| compound | space group | functional | result |
|---|---|---|---|
| Ba10H5Ag2N3O4 | #9 | ML-r²SCAN+rVV10 | mean sound speed 2.17 km/s |
| Ba2MnFeGe3Bi | C2 | ML-r²SCAN | widest phonon gap 13 cm-1 |
| HoGG | #230 | ML-r²SCAN | vibrational free energy (50 K) 67.1 meV/atom |
| Ba3SrCaF10 | #5 | ML-r²SCAN | mean phonon frequency 200 cm-1 |
| Ba2Mn3 | #43 | ML-r²SCAN | interband ε2 (1 eV) 27.6 |
| PbI2(0001)/SrTe(100) interface | - | ML-r²SCAN+rVV10 | shortest distance across 3.67 Å |
| Mo3GeB2 | #194 | ML-r²SCAN | widest phonon gap 158 cm-1 |
| La3Co2Si2N3 | #139 | ML-r²SCAN | resistivity times mean free path 24.8 ×10⁻¹⁶ Ω m² |
| Pd2Au8In | C2/m | ML-r²SCAN | states at the Fermi level 0.310 per eV per atom |
| La4Ga3Ag | #156 | ML-r²SCAN | lowest plasmon 11.8 eV |
| Ti3Ag3Te2S2O17 | #160 | ML-r²SCAN+rVV10 | minimum lattice thermal conductivity 0.96 W/(m K) |
| CrMg4 | #87 | ML-r²SCAN | spin polarisation of current 22 % |